Neural-network predictions for possibly hypothetical materials.

| Formula | Method | Result |
|---|---|---|
| KH(110) [Fm-3m]/Sr4As2O(001) [I4/mmm] | ML-r2SCAN+rVV10 with HSE06 band edges | VBO (KH − Sr4As2O) -2.3 eV |
| R-3 ZnSnF6(01-12) on I4mm BaSrTi2O6(110) [perovskite (100)] | ML-r2SCAN+rVV10 with HSE06 band edges | VBO (ZnSnF6 − BaSrTi2O6) -3.9 eV |